Estimates, from a fitted model

For each compound: ML-estimated fundamental band gap [electron volts]; ML-estimated energy of formation [eV/atom]; ML-estimated Young's modulus [gigapascals]; ML-estimated optical dielectric constant; ML-estimated Debye temperature [kelvins]
YV2BiS8 (yttrium vanadium bismuth sulfide): 1.08, -1.0, 50, 9, 249
GeS0.1O0.9: 2.30, -1.3, 65, 5.9, 323
Gd4ScIn0.25Ga0.75S9: 2.33, -2.1, 90, 6.9, 289
PbTe0.54Se0.46: 0.22, -0.41, 63, 27, 164
Si2Br5N: 5.42, -1.0, 14, 3.1, 134
Ba1.764H2.529I0.58Br0.42: 3.11, -1.2, 43, 4.2, 209
Cl9 Cs3 Gd1 I3 Tl2: 2.96, -1.6, 15, 3.4, 117
LiGa(GeTe3)2: 0.81, -0.38, 30, 9, 173
CrAgTe2 (chromium silver telluride): 0.04, -0.32, 48, 14, 143
Sb0.03Ta0.97NO: 2.27, -2.1, 330, 7.3, 473
NbAgS2O7: 3.01, -1.6, 66, 3.9, 326
Cu1 N1 Pr1 S1: 1.38, -1.2, 130, 9, 338
Cu1 Rb1 Sb1 Te3: 0.54, -0.42, 29, 11, 145
Rb2CdSnS4 (rubidium cadmium tin sulfide): 2.86, -1.0, 29, 4.2, 184
Nb4InO8 (niobium indium oxide): 0.39, -2.5, 180, 9, 436
BaSc2S4 (barium scandium sulfide): 2.37, -2.3, 90, 6.1, 344
La4Se0.6N2.4O4: 2.02, -2.8, 130, 5.5, 346
AgBiBr5.71Cs2I0.29: 2.18, -1.2, 23, 4.8, 135
Te0.99S0.01: 0.37, -0.02, 42, 25, 151
NiCl1.9I0.1: 3.21, -1.0, 35, 3.7, 220
Rb2As2S6 [Immm]: 2.37, -0.63, 19, 4.3, 175
Cd2.08Zn0.92P2 (cadmium zinc phosphide): 0.93, -0.25, 70, 13, 244
Ag3 Pr1 Te3: 0.72, -0.68, 44, 11, 162
Fe2MnNiO6 (iron manganese nickel oxide): 1.43, -1.7, 210, 6.6, 563
intermetallic Ga2Fe [Fddd, No. 70]: 0.33, -0.17, 160, 28, 407
Cr4 In1 O4 Se4: 0.95, -1.4, 90, 8, 299
MnSi3HgO8: 3.63, -2.6, 100, 2.9, 397
K2FeN10 (potassium iron nitride): 3.36, 0.15, 29, 3.0, 288
YV2AlO8 (yttrium vanadium aluminum oxide) [I41/amd, No. 141]: 3.35, -3.0, 150, 4.0, 531
Sr0.95Rb0.004Cs0.036Ga0.04Te: 3.23, -1.9, 47, 5.3, 194
In0.97Sn0.03As0.99B0.01: 0.49, -0.26, 69, 12, 242
ZnS0.8O0.2: 3.09, -1.2, 90, 5.0, 344